Surrogate-model predictions

[ML-estimated r²SCAN+rVV10] F-43m BeTe(111)A covered by R-3m KTbS2(0001): work of separation (WoS) = 0.32 J m-2
[ML-estimated r²SCAN+rVV10] P63/mmc PdTe(0001) on C2/m Hf2Te(001): work of separation (WoS) = 1.5 J m-2
[ML-estimated r²SCAN+rVV10] P-3m1 SnS2(0001) covered by Pm-3n V3Si(110) (remark: this method failed a lab check: work of separation): work of separation (WoS) = 4.47 J m-2
[ML-estimated r²SCAN+rVV10] C2/m Gd3BiO3(100) covered by P6_3/mmc Co(10-11) (remark: this method failed a lab check: work of separation): work of separation (WoS) = 2.33 J m-2